This document contains no calculations or measurements, only machine-learned estimates of what each named method would give. Some random noise has been added.

The surrogate HSE06 interstitial trapping energy for an interstitial molybdenum atom added to a vacancy whose nearest neighbours include two N in diamond-cubic Ge (remark: all defects neutral) is 3.7 eV.
The surrogate r2SCAN data give the bulk-to-interface transfer energy (dopant energy at the best interface site minus that in the semiconductor) for one aluminum atom in place of a host Si atom at the Si(001) face beneath a layer of Y<sub>0.8</sub>Al<sub>0.2</sub>O<sub>1.5</sub> (remark: an idealized interface; a learned potential made the glass) as -1.04 eV.
The association energy (neutral defects, positive if bound) for the (Ba_{C} + S_{C}) complex in cubic diamond (C), according to surrogate HSE06, is 2.6 eV.
When Sn(100) on rhombohedral trifluoride-type AlF<sub>3</sub>(01-12) with 6.2e14 fluorine atoms per square centimetre where the two meet (remark: not checked against measurements) is treated with surrogate r2SCAN, the relaxed film-substrate work of separation is about 0.86 J/m^2.
For the interstitial detachment energy (cost of moving the added interstitial far from the cluster, all species neutral) for the fluorine interstitial added to a complex of one vacancy and three N on adjoining lattice sites in Si, the surrogate HSE06 value is 3.34 eV.
Result for a single nitrogen atom replacing Ge at the plane of contact between Sc<sub>0.9</sub>Si<sub>0.1</sub>O<sub>1.55</sub> and Ge(001) (remark: an idealized interface; a learned potential made the glass), surrogate r2SCAN level, energy of segregation (dopant at the optimal interface site minus dopant in the semiconductor): -1.13 eV.
Surrogate r²SCAN+rVV10 puts the work of separation for Ag(111) on CuAl2-type Ni<sub>2</sub>B(112) with chlorine at 12.0 atoms per nm² where the two meet (remark: this method has passed no lab check, and failed one on pairs that react) at 2.0 J/m^2.
The surrogate HSE06 data give the pairing energy for neutral defects (positive means attraction) for an In–Li defect pair (In_Si–Li_Si) in zinc-blende SiGe (modeled as an ordered alloy) as about 0.46 eV.
With the surrogate HSE06 functional, the pair binding energy for neutral defects (energy released on pairing) for a Ni–Cu defect pair (Ni_i–Cu_Ge) in zinc-blende Si0.5Ge0.5 (modeled as an ordered alloy) works out to about 1.5 eV.
The relaxed work of adhesion obtained with surrogate r²SCAN+rVV10 for Ir(111) deposited over aluminum impurities at 7.5e14 cm⁻² on M′-fergusonite-type YTaO<sub>4</sub>(010) (remark: this method failed a lab check: a work of adhesion's change between two substrates) is about 1.4 J/m^2.
Going by surrogate HSE06, the binding energy for neutral defects (positive = bound) for P on Ge's site next to Pt on Si's site in zinc-blende SiGe (F-43m, an ordered alloy) should be 2.2 eV.
For a single beryllium atom replacing Ge at the Ge(001) face beneath a layer of Ti<sub>3</sub>Cu<sub>4</sub> (remark: an idealized interface), the segregation energy at the surrogate r2SCAN level of theory is about -0.81 eV.
